Estimated by a model fitted to DFT

formula; theory; remark; work of separation [J m⁻²]
P₂O₅ (100)/SiO₂ (100) (I4̄2d) junction; estimated r²SCAN+rVV10; -; 1.16
tetragonal MoO₂ (101)/Co₂MnSi (110) junction; estimated r²SCAN+rVV10; -; 2.1
AlSb (110)/ZrSe₃ (001) junction; estimated r²SCAN+rVV10; -; 0.29
Nb₃B₄ (001)/PrMg (110) junction; estimated r²SCAN+rVV10; -; 3.02
P63/mmc Zn(10-10) on P-3m1 ZrS2(0001); estimated r²SCAN+rVV10; this method failed a lab check: work of separation; 0.47
Ru₇B₃ (0001)/LaCd (100) junction; estimated r²SCAN+rVV10; -; 3.98
BaSnO₃ (100)/Ca₄Bi₂O (001) junction; estimated r²SCAN+rVV10; -; 1.72
Be (0001)/rock salt-type ZrN (110) interface; estimated r²SCAN+rVV10; this method has passed no lab check, and failed one on pairs that react; 2.73
MgAl₂O₄ (110)/KH (110) junction; estimated r²SCAN+rVV10; -; 1.01
Ca₂PI (101̄4)/MgF₂ (100) junction; estimated r²SCAN+rVV10; -; 0.45
Cmcm ZrTe5(010) on P63/mmc Ti2GaC(0001); estimated r²SCAN+rVV10; -; 2.41
hexagonal La (0001)/Pb (111) junction; estimated r²SCAN+rVV10; -; 1.71